According to ML-r2SCAN+rVV10, C9H11N3O2S in P-1 has a hole effective mass of 8.6 mₑ. At the ML-r2SCAN+rVV10 level, orthorhombic Ba2Mg3Zn2Ge6P8 in P212121 shows a hole effective mass of 0.76 mₑ. At the ML-r2SCAN+U level, rhombohedral Mg2UMoO6 in R3 shows a hole effective mass of 9.2 mₑ. According to ML-r²SCAN, monoclinic Bi2TeF4 in Cm has a hole effective mass of 0.79 mₑ. According to ML-r2SCAN+rVV10, rhombohedral Cs10RbTbTl4Cl18 in R3 has a hole effective mass of 6.6 mₑ. At the ML-r²SCAN level, trigonal silver hexafluoroantimonate in P-31c shows a hole effective mass of 12.7 mₑ. At the ML-r2SCAN+rVV10 level, Ba9Zr4Se2O15 in Cmmm shows a hole effective mass of 1.26 mₑ. According to ML-r2SCAN+U, monoclinic ZnMn2(PO4)2 in C2/c has a hole effective mass of 10.3 mₑ.